Neural-network predictions for possibly hypothetical materials.

crystal & symmetry & theory & remark & result \\
\hline
Cr₂Ni₂CsH₁₁ & I4/mmm & ML-r²SCAN shifted to the HSE06 gap & - & onset of direct absorption at 1 per μm 2.99 eV \\
PbNi₂H₃As₃O₉ & Cm & ML-r²SCAN+U and HSE06 & - & reflectance below the gap 0.099 \\
Sr₂TiGeMoO₆ & I4̄m2 & ML-r²SCAN+U & - & magnetisation 0.004 T \\
SnGa₃Ni₂Sc₂ & Cm & ML-DFT (r2SCAN) & probably metallic, and in good metals electrons carry most of the heat & minimum lattice thermal conductivity 1.00 W/(m K) \\